Estimates, from a fitted model

ML-estimated energy of formation [eV/atom]
LaGa = -0.66
Ba0.89Pt0.15Ir3.85P12 = -0.76
Hg₃I₂Br₄ = -0.50
TlAs = 0.00
RbLaCl4 = -2.6
Cd₃Ho = -0.33
Pt3Sn4 = -0.54
Rb2Ho4Zn4Cr2O17 = -2.6
Fe₂Ca₃P₆H₆O₁₈ = -2.2
GdY = -0.09
Zr6NiAs3O13 = -2.9
CsSr3H7 = -0.54
Si₃Ti = -0.45
InCMo = 0.04
Co₂Y₅ = -0.16
Pm3̄n GaGe₃ = 0.00
Pt₂Mn₁₁ = -0.21
Pnma CuTe2As = -0.08
TiC₀.₆₉₅₆P₀.₀₄₄₄O₀.₁₄ = -1.3
Si3Ni2 = -0.35
FeIO = -1.1
NdTe₃As₃ = -0.63
Gd6SnO11 = -3.5
GaLi₃H₆ = -0.22